Estimates only: a machine-learned model predicted what each named method would give, and no value below is a calculation or measurement. Some random noise has been added.

Our estimated r2SCAN estimate of the relaxed work of separation for Rh(001) on LaScO3(100) (orthorhombic perovskite structure) with S at a dose of 1.2e15 cm^-2 between them (remark: not checked against measurements) is about 0.0 J/m².
Method: estimated r2SCAN; property: impurity-modified work of separation; structure: Al-ended 211 MAX-type V2AlC(0001) covered first with 3.5 atoms/nm² of C and then with Sr(111) (remark: not checked against measurements); value: about 1.77 J/m2.
Going by estimated r2SCAN, the work of separation (relaxed, with the impurity staying on whichever surface gives the lower energy) for an interface holding Zr at 1 monolayer coverage between In(101) and Ni2Si(210) (Co2Si structure) (remark: not checked against measurements) should be about 2.46 J/m2.
The impurity-modified work of separation obtained with estimated r2SCAN for the Sn(100)-on-Mo2N(101) (anti-anatase structure) interface carrying 7.9 atoms/nm² of Al (remark: not checked against measurements) is 1.2 J/m².
Next is an overlayer of RuAl(110) on Si3N4(10-10) (β-silicon nitride structure) with N at an areal density of 9.1 nm^-2 at the buried interface (remark: this method failed its lab check), where estimated r2SCAN+rVV10 puts the impurity-modified work of separation at about 2.4 J/m².
For reference, the estimated r2SCAN+rVV10 impurity-modified work of separation for the W(110)/anti-rutile-type Ti2N(111) junction incorporating 5.2 H atoms per square nanometre (remark: this method has passed no lab check, and failed one on pairs that react) is about 3.0 J/m2.
Based on estimated r2SCAN, the relaxed work of adhesion for the Ag(111)/Co2Si-type Ni2Si(210) boundary decorated with 2.4 N atoms per square nanometre (remark: not checked against measurements) is estimated at about 1.82 J/m2.
Based on estimated r2SCAN+rVV10, the relaxed separation energy per unit area for Cu(111) bonded to corundum-type Al2O3(0001) with an amount of S equivalent to 1/2 ML in between (remark: this method failed a lab check: a work of adhesion's change between two substrates) is estimated at about 0.5 J/m².
Modelling Al(111) in contact with Ti-ended Mn5Si3-type Ti5Si3(0001) across an interface containing B at an areal density of 4.2 nm^-2 (remark: not checked against measurements) with estimated r2SCAN, one finds that the impurity-modified work of separation is 2.48 J/m2.
The estimated r2SCAN+rVV10 data give the work of separation (relaxed separated slabs minus the joined interface, per unit area, with the impurity on its preferred side) for Na(110) bonded to LaAlO3(11-20) (rhombohedral perovskite structure) with an amount of Cl equivalent to 1.83 ML in between (remark: this method failed a lab check: a work of adhesion's change between two substrates) as 0.7 J/m².
The table lists the estimated r2SCAN relaxed separation energy per unit area for Cu3Au(111) bonded to rock salt-type MgO(001) with S at 0.38 monolayer coverage in between (remark: not checked against measurements) as 0.4 J/m2.
For the work of adhesion (energy per area to part the interface into relaxed surfaces, leaving the impurity where the energy is lower) for Sn(100) in contact with FeB-type TiSi(001) across an interface containing an amount of B equivalent to 1.25 ML (remark: not checked against measurements), the estimated r2SCAN value is 1.1 J/m2.
Estimated r2SCAN+rVV10 puts the interfacial work of separation for a film of Sb(0001) on RuB2(110) (ruthenium diboride structure) with 3.8 atoms of Mg per square nanometre at the interface (remark: this method has passed no lab check, and failed one on pairs that react) at 1.20 J/m2.
According to estimated r2SCAN, the relaxed separation energy per unit area for the W(110)/rock salt-type NaF(001) interface after the addition of O impurities at 8.4e14 cm⁻² (remark: not checked against measurements) equals 0.3 J/m².
Q: What is the estimated r2SCAN relaxed separation work for Zn(0001) on AlF3(01-12) (rhombohedral trifluoride structure) with an amount of O equivalent to 2/3 ML between them (remark: not checked against measurements)? A: 0.5 J/m².
What does estimated r2SCAN give for the relaxed work of separation of Ta(110) on YTaO4(010) (M′-fergusonite structure) with C impurities at 6.5e14 cm⁻² trapped beneath the film (remark: not checked against measurements)? 0.15 J/m².
